Surrogate-model predictions for materials that may not exist (not first-principles results)

ML-r²SCAN+U run on Mg2P3O8 in C2/m, one phosphorus and one magnesium atom with their lattice sites swapped, charge: 0 finished: energy to exchange two nearby atoms = 3.80 eV
ML-DFT-HSE06 run on BaCo2S4 in I4/m, F dopant on a S site (remark: further charges may be stable) finished: transition level above valence band (0/-1) = 1.43 eV
ML-r²SCAN with HSE06's shift run on Pb0.66Sr0.34O0.49N0.34 glass (remark: a learned potential made the glass; this method failed a lab check) finished: predicted Tauc gap = 2.22 eV
an ML model of a dielectric-dependent hybrid+SOC run on KNbxSb1−xO3 (x = 0.5)/SrZrxHf1−xO3 (x = 0.75) heterostructure, strained to LaInO3 (001) (remark: this method failed a lab check) finished: electron barrier from the first layer into the second = 1.90 eV
ML-r²SCAN on a learned potential's paths run on TaIrPtAu in I-4m2, interstitial Au diffusion, path: the easiest finished: migration barrier = 0.40 eV
ML-r²SCAN with hybrid band edges run on Ti0.6Al0.4O1.8/ML WS2 interface (remark: a learned potential made the glass; this method failed a lab check) finished: electron barrier = 0.45 eV
ML-r²SCAN+rVV10 with HSE06 band edges run on monolayer WS2 on Sc(10-10) (remark: this method failed a lab check) finished: electron barrier = 0.75 eV
ML-r²SCAN+rVV10 with HSE06 band edges run on Ir(111)–ML PdS2 interface (remark: this method failed a lab check) finished: electron barrier = 0.75 eV
ML-r²SCAN+rVV10 run on Ta3CdCu2GeSe6 in P-3m1 finished: mean linear thermal expansion at 300 K = 12.7 ppm/K
ML-DFT-r2SCAN run on W3Be on ZrO2 (remark: a learned potential made the glass; this method failed a lab check) finished: effective work function = 4.03 eV
ML-DFT-HSE06 run on SrZnOSe in P6_3mc finished: predicted band gap = 3.24 eV
ML-r²SCAN+rVV10 with HSE06 band edges run on FrCs2K2TlCu3As3 in Cmc21, Mn on Fr's site (remark: further charges may be stable) finished: transition level above valence band (+1/0) = 0.61 eV